Machine-learning estimates, not calculations

SiC, Co atom at an interstitial site [0], 3C; ML-r2SCAN; migration barrier: 1.85 eV
rutile GeO2, Ca_Ge substitution next to hafnium in place of one germanium atom; surrogate HSE06 (remark: shallow levels aren't counted); (-1/-2) level measured from the valence band maximum: 1.34 eV
HfZrO4 (Pc), C_O-Sr_Hf complex, an ordered alloy; estimated HSE06; binding energy, neutral complex from neutral partners: 5.07 eV
silicon, Sc_Si–V_Si complex [+1]; estimated r2SCAN; energy barrier for diffusion (excluding formation): 2.19 eV
rutile TiO2, Be_Ti-F_O pair; ML-HSE06; binding energy in the neutral charge state: 2.68 eV
ZrO2 (P42/nmc), interstitial K diffusion, tetragonal, charge +1; ML-estimated r2SCAN; migration enthalpy: 1.85 eV
bulk 2H-WSe2, Re on W's site next to Zr on W's site; ML-estimated HSE06 (remark: shallow levels aren't counted); ε(0/-1) above the valence band maximum: 0.17 eV
theta-Al2O3, Sr replacing an Al atom beside Ca substituting for Al; estimated HSE06; binding energy at E_F = the conduction band's bottom: -0.36 eV
hafnon (HfSiO4), complex of In replacing a Si atom and a Mn_Si substitution; ML-predicted HSE06 (remark: shallow levels aren't counted); energy of the +1/0 transition above the valence band top: 1.02 eV
bixbyite Y2O3, Si on Y's site next to interstitial Mn; ML-HSE06 (remark: shallow levels aren't counted); -1/-2 level, VBM-referenced: 5.08 eV
zinc-blende AlAs (F-43m, no. 216), Zr incorporated on the Al sublattice neighboring a vanadium interstitial defect; ML-predicted HSE06 (remark: shallow levels aren't counted); (3+/2+) charge transition level above the VBM: 0.28 eV
zinc-blende GaAs (F-43m), 1NN complex of P occupying one Ga site with the C_i defect; ML-estimated HSE06; neutral binding energy: 1.66 eV
hexagonal GaN, one Fe atom in an interstitial position as a nearest neighbour of the Y-on-Ga substitution; ML-estimated HSE06 (remark: shallow levels aren't counted); depth of the +1/0 level below the CBM: 0.6 eV
β-Ga2O3, Li on Ga's site next to a vacancy of Ga; surrogate HSE06; stabilization energy of the pair in Li_Ga(-1) + v_Ga(+1) → Li_Ga–v_Ga(0): 1.21 eV
β-Si3N4, single Fe atom replacing Si and one B atom in place of a host Si atom side by side; ML-predicted HSE06; complex binding energy with E_F at mid-gap: -0.35 eV
C (Fd-3m), complex of an extra, interstitial C atom and an extra, interstitial Cu atom; ML-HSE06; equilibrium binding energy at the valence band's top: 1.11 eV
Sc2O3, Ca interstitial [+2], bixbyite; estimated HSE06; rate-limiting migration barrier: 1.84 eV
rock-salt MgO, nearest-neighbor pair of an extra, interstitial Ni atom and substitutional Sc on the Mg sublattice; surrogate HSE06 (remark: shallow levels aren't counted); position of the +3/+2 level above the VBM: 1.63 eV
monoclinic HfO2, substitutional W on the Hf site adjacent to Ta at a site normally held by Hf; ML-HSE06; binding energy (positive if they attract) (between neutral defects): 0.11 eV
zinc-blende GaP (F-43m), Nb_Ga-Sn_Ga complex; surrogate HSE06 (remark: shallow levels aren't counted); transition level below conduction band (+2/+1): 1.5 eV
rutile SnO2 (P42/mnm), Zn on Sn's site next to interstitial F; ML-HSE06; binding energy (attraction positive) for Zn_Sn(+1) + F_i(+1) → Zn_Sn–F_i(+2): 0.53 eV
bixbyite In2O3, Ta on In's site next to interstitial H; ML-predicted HSE06; binding energy (positive if they attract) (Ta_In(+2) + H_i(+1) → Ta_In–H_i(+3)): -0.59 eV
wurtzite AlN, Br substituting for N adjacent to the N vacancy; ML-estimated HSE06 (remark: shallow levels aren't counted); E(-1/-2) − E_VBM: 5.42 eV
alpha-quartz SiO2 (P3221), 1NN complex of N at an interstitial site with one Fe atom in place of a host Si atom; ML-estimated HSE06; binding energy associated with Fe_Si(0) + N_i(+1) → Fe_Si–N_i(+1): 1.84 eV
bulk 2H-WS2, Y on the W sublattice in the first coordination shell of the C_i defect; ML-predicted HSE06 (remark: shallow levels aren't counted); 0/-1 thermodynamic level (from VBM): 0.98 eV
CdTe (F-43m), migration of interstitial phosphorus, zinc-blende, charge +3; ML-estimated r2SCAN; long-range migration barrier: 1.05 eV
zinc-blende ZnSe, first-neighbour pair formed by an extra O atom between lattice sites and the Zn vacancy; estimated HSE06; binding energy (attraction positive) for v_Zn(0) + O_i(0) → v_Zn–O_i(0): 0.98 eV